ML-DD-RSH-CAM with spin-orbit coupling predicts that NaCu3Zr2O6 (C2/m) has an estimated VBM–CBM gap of 4.59 eV.
ML-HSE06 hybrid DFT gives Tm3Au3Bi4 (Pc) (remark: 4f levels left out) an estimated VBM–CBM gap of 0.24 eV.
ML-HSE06 hybrid DFT gives Nb2SiSn2Sb6Se12 (P-1) an estimated VBM–CBM gap of 0.77 eV.
ML-HSE06 hybrid DFT predicts that PH12C4N3O5 (P-1) has an estimated VBM–CBM gap of 5.35 eV.
ML-HSE06 hybrid DFT gives MnTiTe2 (Pbcn) an estimated VBM–CBM gap of 0.80 eV.
ML-HSE06 hybrid DFT gives Ba5MgIn4O12 (Cmmm) an estimated VBM–CBM gap of 2.35 eV.
ML-DD-RSH-CAM with spin-orbit coupling predicts that CuHgZnScTe4 (I-4) has an estimated VBM–CBM gap of 1.68 eV.
ML-HSE06 hybrid DFT gives Na2SnN2 (I-42d) an estimated VBM–CBM gap of 1.85 eV.
ML-HSE06 hybrid DFT predicts that TlTaWO6 (P3m1) has an estimated VBM–CBM gap of 3.96 eV.
ML-GW (G0W0@r²SCAN) predicts that ScAlSi2Te7 (Cmc21) has an estimated VBM–CBM gap of 1.65 eV.
ML-HSE06 hybrid DFT gives RbPSO5 (C2/c) an estimated VBM–CBM gap of 6.87 eV.
ML-DD-RSH-CAM with spin-orbit coupling gives Li17MnN6 (Pmmm) an estimated VBM–CBM gap of 1.50 eV.
ML-HSE06 hybrid DFT gives PtY6Se3O2 (I4/mmm) an estimated VBM–CBM gap of 0.00 eV.
ML-HSE06 hybrid DFT gives CrSi2Au6 (C2/m) an estimated VBM–CBM gap of 0.00 eV.
an ML model of an optimally tuned hybrid with spin-orbit coupling gives CaZnS2 (Pmn21) an estimated VBM–CBM gap of 3.87 eV.
ML-HSE06 hybrid DFT predicts that SbN2Cl5 (Immm) has an estimated VBM–CBM gap of 3.30 eV.
ML-HSE06 hybrid DFT gives Y6SiSe3S2 (C2/m) an estimated VBM–CBM gap of 0.00 eV.
ML-HSE06 hybrid DFT gives Mg10Zn5Pd12Ru3 (P21/m) an estimated VBM–CBM gap of 0.00 eV.
an ML model of an optimally tuned hybrid with spin-orbit coupling predicts that Y2ZnHfO6 (P21/c) has an estimated VBM–CBM gap of 6.57 eV.
ML-HSE06 hybrid DFT gives ruthenium tetraphosphide (RuP4) (P21/c) an estimated VBM–CBM gap of 1.56 eV.
ML-HSE06 hybrid DFT predicts that In14Fe7MoSe21S8 (Pc) has an estimated VBM–CBM gap of 1.22 eV.
ML-HSE06 hybrid DFT gives YHg10Te10S3 (I-4) an estimated VBM–CBM gap of 0.00 eV.
ML-HSE06 hybrid DFT gives FeI2O6 (P42/mnm) an estimated VBM–CBM gap of 2.12 eV.
ML-HSE06 hybrid DFT gives Cd4ZnAs2Cl4 (P21/c) an estimated VBM–CBM gap of 2.23 eV.